# Output of a DFT surrogate for known or invented materials

When N_O in BaY2Si2O7Cl2 (P-1, No. 2) is calculated with ML-r²SCAN with HSE06 band edges (remark: further charges may be stable), the donor level (+1/0) above Ev is 1.36 eV.
When Se_i in CdMg7Se8 (F-43m, No. 216) is calculated with ML-r²SCAN with HSE06 band edges (remark: further charges may be stable), the donor level (+1/0) above Ev is 0.58 eV.